Properties predicted by machine learning for materials that may not exist (not simulated directly)

The (010) surface of Pd3Au2Bi2 in C2/m was studied in an ML model of the study of adsorption in HSE06 (starting from r2SCAN+rVV10's structures), where its E_ads(H) from HSE06 equals -0.08 eV.
a Pd2Sn5Hg2Bi4Te2(0001) slab in R-3m, No. 166 was studied in ML-RPBE, where its RPBE-calculated adsorption energy E_ads for OOH equals 4.18 eV.
Within ML-RPBE, a Ca5MnPb3(11-22) slab in P6_3/mcm, No. 193 is found to have a RPBE-calculated adsorption energy E_ads for CH3 of 0.39 eV.
a GeV6Cu7(31-3) slab in C2/m, No. 12 was studied in ML-RPBE, where its energy of oxygen adsorption with the revised Perdew–Burke–Ernzerhof (RPBE) functional equals -1.80 eV.
a Mg2HgAs2(011) slab in Ibca, No. 73 was studied in ML-RPBE, where its energy of hydrogen adsorption with the revised Perdew–Burke–Ernzerhof (RPBE) functional equals 0.45 eV.
Within ML-RPBE, a Ca4IrCu(021) slab in C2/c, No. 15 is found to have an energy of oxygen adsorption with the revised Perdew–Burke–Ernzerhof (RPBE) functional of -2.07 eV.
Within ML-RPBE, the (11-1) surface of Fe5S8 in C2/m is found to have an energy of carbon adsorption with the revised Perdew–Burke–Ernzerhof (RPBE) functional of 3.56 eV.
a Na8CeO6(0001) slab in R-3, No. 148 was studied in an ML model of the study of adsorption in HSE06 (starting from r2SCAN's structures), where its E_ads(H) from HSE06 equals -0.36 eV.
The (100) surface of AlRh2O4 in C2/m was studied in an ML model of the study of adsorption in HSE06 (starting from r2SCAN+rVV10's structures), where its E_ads(H) from HSE06 equals -0.91 eV.
Within an ML model of the study of adsorption in HSE06 (starting from r2SCAN's structures), a Ni14AuIn(111) slab in I4/mmm, No. 139 is found to have an E_ads(S) from HSE06 of -1.95 eV.
The (001) surface of Li3AgS2 in Ibam was studied in an ML model of the study of adsorption in HSE06+D4 (starting from r2SCAN+rVV10's structures), where its HSE06-D4 adsorption energy of CO equals -0.36 eV.
Within ML-RPBE, a CrMg(112) slab in I4_1/amd, No. 141 is found to have a RPBE-calculated adsorption energy E_ads for CO of -1.45 eV.
Within ML-r2SCAN, a TaNi2Ru(103) slab in I4/mmm, No. 139 is found to have a ΔE_OH* (r2SCAN) of -1.59 eV.
Within ML-r2SCAN, the (111) surface of Sc11Pd21 in P4/mmm is found to have an adsorption energy E_ads of H at the r2SCAN level of -0.72 eV.
Within ML-r2SCAN, a Rb4PtO4(010) slab in C2/m, No. 12 is found to have an adsorption energy E_ads of F at the r2SCAN level of -0.98 eV.
The (111) surface of Zn3Pd in Pm-3m was studied in ML-r2SCAN, where its adsorption energy E_ads of F at the r2SCAN level equals -0.68 eV.